Machine-learning estimates, not calculations

crystal; space group; system; method; migration barrier [eV]
SiC; #216; vacancy-mediated vanadium diffusion on the silicon sublattice, 3C, 1- charge state; ML-predicted r2SCAN; 4.44